Neural-network predictions for known or invented materials (not calculations):

compound & space group & theory & result \\
\hline
FePCTe & Pca2_1, No. 29 & ML-r2SCAN+rVV10, quasi-harmonic to first order & average linear CTE at room temperature (r2SCAN) 9.9 ppm/K \\
Sc3IrSe3 & Pm-3m & ML-r2SCAN & orientation-averaged linear expansion coefficient α(300 K) 11.3 ppm/K \\
RhSc2 & P4_2/mnm, No. 136 & ML-r2SCAN, quasi-harmonic to first order & average linear CTE at room temperature (r2SCAN) 9.6 ppm/K \\
WSn6Ti21C7 & Fm-3m, No. 225 & ML-r2SCAN & orientation-averaged linear expansion coefficient α(300 K) 7.2 ppm/K \\
nickel selenide (NiSe) & P-4m2, No. 115 & ML-r2SCAN, quasi-harmonic to first order & average linear CTE at room temperature (r2SCAN) 8.6 ppm/K \\
Ag2V7Ca3LiO22 & P3m1, No. 156 & ML-r2SCAN & orientation-averaged linear expansion coefficient α(300 K) 9.3 ppm/K \\
ZnTaN2 & R-3m & ML-r2SCAN, quasi-harmonic to first order & average linear CTE at room temperature (r2SCAN) 12.2 ppm/K \\
Sn2B3As3O12 & Pm, No. 6 & ML-r2SCAN, quasi-harmonic to first order & average linear CTE at room temperature (r2SCAN) 10.6 ppm/K \\
Ir3Ca & P6_3/mmc, No. 194 & ML-r2SCAN & orientation-averaged linear expansion coefficient α(300 K) 8.4 ppm/K \\
AlCoMn & P3m1, No. 156 & ML-r2SCAN, quasi-harmonic to first order & average linear CTE at room temperature (r2SCAN) 12.3 ppm/K \\
PdKRbTeO5 & Ibam, No. 72 & ML-r2SCAN, quasi-harmonic to first order & average linear CTE at room temperature (r2SCAN) 13.6 ppm/K \\
TiSbP2 & P4/m & ML-r2SCAN & orientation-averaged linear expansion coefficient α(300 K) 10.8 ppm/K \\